ML-r²SCAN+rVV10 with HSE06 band edges predicts that the tetragonal Bi2O2Te(103)/half-Heusler YPtSb(110) interface has a conduction offset (film less substrate) of -1.2 eV.

ML-r²SCAN+U gives La2Sb6PtO14 (P2/m) (for T = 300 K) a frequency below which heat is carried (90%) of 211 cm-1.

ML-r2SCAN meta-GGA predicts that ScF3 (Im-3) has a hole density of states mass of 20 m_e.

ML-r²SCAN+rVV10 predicts that Pnma CaSnO3(010) on P63/mmc MoTe2(0001), fit 2 has an interface dipole of 0.5 eV.

ML-r2SCAN meta-GGA predicts that TiMnAl5 (P4/mmm) has a hydrostatic bulk modulus of 98 GPa.

ML-r2SCAN meta-GGA predicts that Na6TeO6 (R-3) (for T = 300 K) has a median free path (heat carriers) of 20 nm.

ML-r2SCAN meta-GGA predicts that Ba2V3Pd2Pb3O15 (C2) has a largest atomic moment of 0.5 μB.

ML-r2SCAN meta-GGA gives Ba2Na2MgAg (P-6) an elastic constant (C13) of 8 GPa.

ML-r²SCAN+rVV10 gives GeIn2Se2S2 (Cccm) a hole mass (along c) of 0.9 m_e.

ML-r²SCAN+rVV10 gives melt-quenched amorphous Al18Se57Ba25 (remark: a learned potential made the glass) a mean bond length of 2.70 Å.

ML-r²SCAN shifted to the HSE06 gap predicts that Na6La3Ge2H3Se10 (P21/m) has a Abbe number of 11.

ML-HSE06 + spin-orbit coupling gives the InP/InGaP (In content 75%) heterojunction on a (001) Al0.6875Ga0.3125As substrate an estimated second layer's gap of 1.6 eV.

ML-r2SCAN meta-GGA predicts that Ta2Nb5Ga2Pt2 (Pca21) has a resistivity times mean free path along best axis of 15 ×10⁻¹⁶ Ω m².

ML-r2SCAN meta-GGA predicts that Au8Ge (I4/mmm) has a hydrostatic bulk modulus of 139 GPa.

ML-r2SCAN meta-GGA predicts that LaPd2GaBi (P4/nmm) has an interband ε2 (1 eV) of 27.

ML-r2SCAN meta-GGA gives Hf4C2TeS (P-6m2) a states at Fermi level of 0.17 per eV per atom.